Estimates for ideal, clean interfaces

Formula; Functional; Work per unit area to separate the interface into two free surfaces [J/m²]
YSb(100) [Fm-3m]/NiTe2(0001) [P-3m1]; ML-r2SCAN+rVV10; 0.61